Estimates, from a fitted model

For each compound: ML-estimated polycrystalline bulk modulus [GPa]; ML-estimated enthalpy of formation from the elements [eV/atom]
MnNiCuGa is 122, -0.25
LaO is 129, -3.13
Mg0.96Fe0.04CO3 is 115, -2.26
ZnAs2Sr12Ta7 is 32.2, -0.15
YbGa3Fe is 92, -0.44
Sr4Ga2NiGe2O12 is 132, -2.54
LaPtC is 147, -0.74
SrFe2As1.6P0.4 is 69, -0.66
Mg6Ni16P7 is 153, -0.64
B2As2O7 is 34.9, -1.93
CoBe12 is 129, -0.09
Pb0.2Ge0.8Se (Fm-3m, no. 225) is 40.0, -0.32
TiCe3 (Pmmn) is 27.9, -0.07
Pt12Er2Pd is 223, -0.53
Mn4Zn2Sn3O12 is 164, -1.98